Task: estimate the ML-HSE06 result for Ce(HFeO2)3 (R3m).
Answer: high-frequency dielectric constant ε∞ 4.28